Surrogate-model predictions

Ti(0001) in contact with VC(110) (rock salt type)
functional: ML-predicted r2SCAN+rVV10
remark: this method has passed no lab check, and failed one on pairs that react
ideal work of separation: 5.9 J/m^2

bcc V(111)/orthorhombic TiGe2(010) stack
functional: ML-predicted r2SCAN+rVV10
ideal work of separation: 4.2 J/m^2

trigonal IrGe4(10-11)/cubic CoSi(100) stack
functional: ML-predicted r2SCAN+rVV10
ideal work of separation: 2.4 J/m^2

tetragonal MnPd(001)/orthorhombic PbCl2(100) stack
functional: ML-predicted r2SCAN+rVV10
remark: this method failed a lab check: work of separation
ideal work of separation: 1.1 J/m^2